# A fitted model's guesses for possibly hypothetical materials (not simulated directly)

When amorphous ZrO₂ with an Os metal gate is calculated with ML-r2SCAN (remark: a learned potential made the glass), the unrelaxed work of separation is 2.3 J/m². When amorphous HfSiO₄ with a Sc₃Sb metal gate, with 2 interfacial O atoms per nm² is calculated with ML-r2SCAN (remark: a learned potential made the glass), the unrelaxed work of separation is 2.8 J/m². When crystalline WAlN2 on amorphous HfO2 is calculated with ML-r2SCAN (remark: a learned potential made the glass), the unrelaxed work of separation is 2.9 J/m². When largely disordered PdY on amorphous ZrO2 is calculated with ML-r2SCAN (remark: a learned potential made the glass), the unrelaxed work of separation is 4.2 J/m². We ran ML-r2SCAN on amorphous SiO₂ with a HfNb metal gate (remark: a learned potential made the glass) and found that its unrelaxed work of separation is 3.0 J/m². When amorphous SiO₂ with an Ir₃Nb metal gate is calculated with ML-r2SCAN (remark: a learned potential made the glass), the unrelaxed work of separation is 1.1 J/m². We ran ML-r2SCAN on amorphous ZrO₂ with an Al₃Co metal gate (remark: a learned potential made the glass) and found that its unrelaxed work of separation is 1.9 J/m². When amorphous Al₂O₃ with a crystalline Re₃Mg metal gate, with 7 interfacial O atoms per nm² is calculated with ML-r2SCAN (remark: a learned potential made the glass), the unrelaxed work of separation is 2.6 J/m².